About these data: all values are estimated by a machine-learned model of the named method and are neither calculated nor measured. Some random noise has been added.

Note that the surrogate HSE06 pair dissociation energy (energy needed to split the neutral pair into isolated neutral defects) for the 1NN complex of Na on the B sublattice with substitutional In on the B site in bulk hexagonal BN is 2.4 eV.
Surrogate r2SCAN | Al on a host lattice site at the plane of contact between Li and Ge(110) (remark: an idealized interface) | segregation energy (best interface site versus semiconductor bulk, negative values favour pile-up) | -1.1 eV
If you need the pairing energy (isolated neutral defects minus neutral pair, positive if bound) for the nearest-neighbour configuration of one Pd atom in place of a host Sn atom and Ta at an interstitial site in SnO (P4/nmm), surrogate HSE06 gives 3.4 eV.
With surrogate r2SCAN+rVV10, the relaxed separation work for an overlayer of Ir(111) on B-ended VB2(0001) (aluminium diboride structure) with 11.1 atoms of O per square nanometre at the buried interface (remark: this method has passed no lab check, and failed one on pairs that react) is 0.67 J/m².
Note that the surrogate HSE06 interstitial trapping energy (energy before capture minus energy after, neutral charge states throughout) for the S interstitial held at the vacancy-centred Zn3V cluster in germanium is about 5.1 eV.
Going by surrogate HSE06, the binding energy (cost of moving the two defects far apart, all species neutral) for a complex of one Ni atom in an interstitial position and one S atom in place of a host Ge atom at nearest-neighbour separation in germanium should be about 1.5 eV.
As for the Zn_i defect located at the SiGe(001)/EuSi2 boundary (remark: an idealized interface), the bulk-to-interface transfer energy (dopant energy at the best interface site minus that in the semiconductor) with surrogate r2SCAN comes out at about -2.2 eV.
This section concerns the Al(001)/β-gallia-type Ga2O3(010) interface with 2.9 H atoms per square nanometre (remark: not checked against measurements), whose work of separation (relaxed, with the impurity staying on whichever surface gives the lower energy) in surrogate r2SCAN is about 1.5 J/m².
The surrogate HSE06 capture energy (drop in energy on adding one neutral interstitial to the neutral cluster) for silicon containing one N atom in an interstitial position attached to the NV complex is 4.6 eV.
For reference, the surrogate r2SCAN relaxed film-substrate work of separation for the NiAl(110)/Al-ended Ti2AlC(0001) (211 MAX structure) junction incorporating Cr impurities at 3.4e14 cm⁻² (remark: not checked against measurements) is 2.81 J/m².
Evaluating the binding energy (neutral pair relative to its separate neutral parts, positive if bound) for the 1NN complex of the Ta_Ge substitutional defect with a single Li interstitial in germanium with surrogate HSE06 gives 0.68 eV.
